Crystal	Space group	Functional	Cohesive energy of the solid [eV per atom]
CdSrRbBr5	C2/c	ML-r2SCAN+rVV10	3.18
Pd2Ca2Ge	P2/c	ML-r2SCAN	4.01
Ru3SnBa4O12	R-3m	ML-r2SCAN	5.35
C15H14N4O6	P-1	ML-r2SCAN	4.86
Sr6Sc2Si8Ni3Sn5	Ibam	ML-r2SCAN	4.17
La9MnGa4Po2Ru3	P-42m	ML-r2SCAN	4.50
Au3Zr2Li	R-3m	ML-r2SCAN	4.42
ScYNa2Te4C6	P4mm	ML-r2SCAN+rVV10	5.19
Cu3ZnLa2Si4	P-4m2	ML-r2SCAN	4.53
InTaTh3SiS4	R-3m	ML-r2SCAN+rVV10	6.22
Pd9Si2Sb	P4/mmm	ML-r2SCAN	4.51
PbCdNa2F8	Cmmm	ML-r2SCAN	3.52